Surrogate-model predictions

Pm-3m ThTe(110) on P6/mmm YSi2(10-11) by surrogate r2SCAN+rVV10 → work of separation 1.7 J/m²